Approximate values from a learned model for materials that may not exist (not calculations).

[an ML model of the study of adsorption in HSE06 (starting from r²SCAN's structures)] TiNb5C4 in C2/m, (11-2) surface: oxygen adsorption energy calculated with the HSE06 hybrid functional = -3.1 eV
[ML-RPBE] La2Cu2SnGe in P-6m2, (0001) face: O adsorption energy (RPBE) = -2.3 eV